Surrogate-model predictions

compound; method; remark; work of separation [J/m²]
cubic Pb(111)/tetragonal Na4OI2(001); ML-predicted r2SCAN+rVV10; this method failed a lab check: work of separation; 0.26